# Output of a DFT surrogate for possibly hypothetical materials (not calculations)

In3O4N in Cmcm, No. 63, (021) slab
functional: ML-PBEsol
surface formation energy: 0.68 J/m^2

Ra3Te2O9 in P63/mmc, No. 194
functional: ML-r2SCAN
hole effective mass: 3.07 m_e